Machine-learning estimates, not calculations

YNi2 (100) covered by FeCo (110) / ML-r2SCAN+rVV10 / work of separation per unit area: 3.68 J m-2
TaO2 (110) covered by YbPd (110) / ML-r2SCAN+rVV10 / work of separation per unit area: 2.11 J m-2
Pnna SnWO4(010) on R-3c GaF3(0001) / ML-r2SCAN+rVV10 / work of separation per unit area: 0.78 J m-2
interface between Sb (0001) and Si-terminated X1 oxyorthosilicate-structured La2SiO5 (010) / ML-r2SCAN+rVV10 (remark: this method failed a lab check: a work of adhesion's change between two substrates) / interface separation energy: 0.32 J m-2
Ir2P (100) covered by Pa (101) / ML-r2SCAN+rVV10 / work of separation per unit area: 6.49 J m-2
GdTaO4 (001) covered by NiSi (001) / ML-r2SCAN+rVV10 (remark: this method failed a lab check: work of separation) / work of separation per unit area: 1.49 J m-2
Cu(001) on YSi(111) (CrB structure) / ML-r2SCAN+rVV10 (remark: this method has passed no lab check, and failed one on pairs that react) / interface separation energy: 2.38 J m-2
ScNi2 (111) covered by Ho (0001) / ML-r2SCAN+rVV10 / work of separation per unit area: 3.51 J m-2
In (101) covered by V3B2 (110) / ML-r2SCAN+rVV10 / work of separation per unit area: 3.01 J m-2
interface between Ca (111) and MoN-terminated δ-MoN-structured MoN (11−20) / ML-r2SCAN+rVV10 (remark: this method has passed no lab check, and failed one on pairs that react) / interface separation energy: 2.41 J m-2
P4/mmm MnPt(001) on Fm-3m TiN(100) / ML-r2SCAN+rVV10 / work of separation per unit area: 2.35 J m-2
InP (111)A covered by ZrRu (111) / ML-r2SCAN+rVV10 (remark: this method failed a lab check: work of separation) / work of separation per unit area: 3.38 J m-2
NdSb (100) covered by Cr3Si (110) / ML-r2SCAN+rVV10 / work of separation per unit area: 2.71 J m-2
Ni(001) on Ta-ended TaB2(0001) (aluminium diboride structure) / ML-r2SCAN+rVV10 (remark: this method has passed no lab check, and failed one on pairs that react) / interface separation energy: 5.43 J m-2
Pm-3m SrMg(110) on F-43m CuI(110) / ML-r2SCAN+rVV10 (remark: this method failed a lab check: work of separation) / work of separation per unit area: 1.23 J m-2
ZnSnF6 (11-20) covered by V (100) / ML-r2SCAN+rVV10 (remark: this method failed a lab check: work of separation) / work of separation per unit area: 2.71 J m-2
KDyS2 (0001) covered by RuO2 (101) / ML-r2SCAN+rVV10 (remark: this method failed a lab check: work of separation) / work of separation per unit area: 0.41 J m-2
I4/m Nb5Te4(110) on P6/mmm MgB2(10-10) / ML-r2SCAN+rVV10 / work of separation per unit area: 1.58 J m-2
interface between TiAl (101) and orthorhombic perovskite-structured LaInO3 (100) / ML-r2SCAN+rVV10 (remark: this method failed a lab check: a work of adhesion's change between two substrates) / interface separation energy: 2.73 J m-2
TiTe2 (0001) covered by FeAl6 (111) / ML-r2SCAN+rVV10 / work of separation per unit area: 0.74 J m-2
ThS2 (100) covered by In (101) / ML-r2SCAN+rVV10 (remark: this method failed a lab check: work of separation) / work of separation per unit area: 0.48 J m-2
WSi2 (101) covered by Ti2InN (0001) / ML-r2SCAN+rVV10 / work of separation per unit area: 4.43 J m-2
Si (110) covered by BaMoO3 (110) / ML-r2SCAN+rVV10 (remark: this method failed a lab check: work of separation) / work of separation per unit area: 2.01 J m-2
P-3m1 Ta2C(10-10) on Cmcm Y3Ge4(001) / ML-r2SCAN+rVV10 / work of separation per unit area: 3.44 J m-2
cubic SrZrO3 (110) covered by Nb3B4 (001) / ML-r2SCAN+rVV10 (remark: this method failed a lab check: work of separation) / work of separation per unit area: 2.37 J m-2
R-3m RbYS2(11-20) on P4/nmm LiOH(001) / ML-r2SCAN+rVV10 / work of separation per unit area: 0.51 J m-2
Ca4Al6O13 (100) covered by BaMoO3 (100) / ML-r2SCAN+rVV10 (remark: this method failed a lab check: work of separation) / work of separation per unit area: 1.37 J m-2
TaON (100) covered by AlTi4N3 (0001) / ML-r2SCAN+rVV10 (remark: this method failed a lab check: work of separation) / work of separation per unit area: 3.79 J m-2
tetragonal BaTiO3 (110) covered by ZrGeTe4 (010) / ML-r2SCAN+rVV10 / work of separation per unit area: 0.42 J m-2
HfGeO4 (001) covered by SiO2 (001) [P4_12_12] / ML-r2SCAN+rVV10 / work of separation per unit area: 2.77 J m-2
InGaO3 (10-10) covered by NbP (101) / ML-r2SCAN+rVV10 (remark: this method failed a lab check: work of separation) / work of separation per unit area: 1.76 J m-2
P6/mmm SrAg5(0001) on R-3m SnSb2Te4(0001) / ML-r2SCAN+rVV10 (remark: this method failed a lab check: work of separation) / work of separation per unit area: 0.98 J m-2